Machine-learning estimates, not calculations

formula & method & remark & result \\
\hline
perovskite LaLuO3 (100) covered by monoclinic CuAl (001) & estimated r2SCAN+rVV10 & this method failed a lab check: work of separation & work of interfacial separation 1.5 J/m² \\
F-43m BeTe(110) on Fd-3m Lu2Sn2O7(110) & estimated r2SCAN+rVV10 & - & work of interfacial separation 0.8 J/m² \\
cubic LaPb3 (100) covered by CsCl-type NdCd (100) & estimated r2SCAN+rVV10 & - & work of interfacial separation 1.94 J/m² \\
cubic CsBr (110) covered by cubic YPt3 (110) & estimated r2SCAN+rVV10 & this method failed a lab check: work of separation & work of interfacial separation 0.96 J/m² \\
rhombohedral GeTe (11-20) covered by cubic ScS (100) & estimated r2SCAN+rVV10 & this method failed a lab check: work of separation & work of interfacial separation 0.66 J/m² \\
P63mc MoN(10-10) on Pm-3m ZrRh3(100) & estimated r2SCAN+rVV10 & - & work of interfacial separation 4.46 J/m² \\
zinc-blende ZnTe (110) covered by orthorhombic MgTi2O5 (001) & estimated r2SCAN+rVV10 & - & work of interfacial separation 0.42 J/m² \\
cubic SrSe (100) covered by tetragonal PtS (110) & estimated r2SCAN+rVV10 & - & work of interfacial separation 0.72 J/m² \\
tetragonal Ba2SnO4 (001) covered by cubic GeTe (100) & estimated r2SCAN+rVV10 & - & work of interfacial separation 0.78 J/m² \\
Sc(0001) on SnO2(100) (rutile structure) & estimated r2SCAN+rVV10 & this method failed a lab check: a work of adhesion's change between two substrates & work of separation (WoS) 6.07 J/m² \\
cubic AuZn (100) covered by α-Ga (100) & estimated r2SCAN+rVV10 & - & work of interfacial separation 1.86 J/m² \\
trigonal Sc2C (0001) covered by tetragonal Ni2B (101) & estimated r2SCAN+rVV10 & - & work of interfacial separation 3.95 J/m² \\
hexagonal Hf5Al3N (10-11) covered by hexagonal La (0001) & estimated r2SCAN+rVV10 & - & work of interfacial separation 2.63 J/m² \\
trigonal GeO2 (10-10) covered by fcc Co (111) & estimated r2SCAN+rVV10 & this method failed a lab check: work of separation & work of interfacial separation 2.39 J/m² \\
Fd-3m NdMg2(111) on F-43m GaN(111)A & estimated r2SCAN+rVV10 & this method failed a lab check: work of separation & work of interfacial separation 3.37 J/m² \\
P63/m Sr3GaN3(10-11) on P42/mnm TiO2(100) & estimated r2SCAN+rVV10 & - & work of interfacial separation 0.98 J/m² \\
orthorhombic SrHfO3 (010) covered by defect chalcopyrite ZnIn2Se4 (001) & estimated r2SCAN+rVV10 & - & work of interfacial separation 1.15 J/m² \\
hexagonal MoS2 (0001) covered by tetragonal NbPd3 (101) & estimated r2SCAN+rVV10 & this method failed a lab check: work of separation & work of interfacial separation 1.78 J/m² \\
δ-Ni2Si (001) covered by orthorhombic MoP2 (021) & estimated r2SCAN+rVV10 & - & work of interfacial separation 2.99 J/m² \\
Ru (0001) bonded to ZrO2 (111) (baddeleyite structure) & estimated r2SCAN+rVV10 & this method failed a lab check: a work of adhesion's change between two substrates & work of separation (WoS) 1.53 J/m² \\
hexagonal ZnO (10-10) covered by orthorhombic NiGe (001) & estimated r2SCAN+rVV10 & this method failed a lab check: work of separation & work of interfacial separation 1.51 J/m² \\
orthorhombic Bi2GeO5 (100) covered by perovskite GdScO3 (100) & estimated r2SCAN+rVV10 & - & work of interfacial separation 2.1 J/m² \\
monoclinic CoGe (100) covered by hexagonal NiAs (10-11) & estimated r2SCAN+rVV10 & - & work of interfacial separation 2.38 J/m² \\
C15 LuIr2 (100) covered by tetragonal ZrSiS (001) & estimated r2SCAN+rVV10 & - & work of interfacial separation 2.2 J/m² \\
cubic RbF (100) covered by cubic TaIr3 (100) & estimated r2SCAN+rVV10 & this method failed a lab check: work of separation & work of interfacial separation 1.05 J/m² \\
rhombohedral NaYS2 (0001) covered by C15 ScNi2 (100) & estimated r2SCAN+rVV10 & this method failed a lab check: work of separation & work of interfacial separation 1.19 J/m² \\
Pt (111) bonded to Ni2B (112) (CuAl2 type) & estimated r2SCAN+rVV10 & this method has passed no lab check, and failed one on pairs that react & work of separation (WoS) 4.08 J/m² \\
cubic TiRu (111) covered by hexagonal SrPd5 (10-10) & estimated r2SCAN+rVV10 & - & work of interfacial separation 4.52 J/m² \\
R-3c LaCuO3(01-12) on F-43m BeS(100) & estimated r2SCAN+rVV10 & this method failed a lab check: work of separation & work of interfacial separation 2.25 J/m² \\
bcc Nb (110) covered by cubic V3Si (110) & estimated r2SCAN+rVV10 & - & work of interfacial separation 4.75 J/m² \\
cubic C (110) covered by hexagonal GaN (11-20) & estimated r2SCAN+rVV10 & - & work of interfacial separation 2.63 J/m² \\
rock-salt InTe (100) covered by trigonal Ti3O (10-10) & estimated r2SCAN+rVV10 & - & work of interfacial separation 2.09 J/m² \\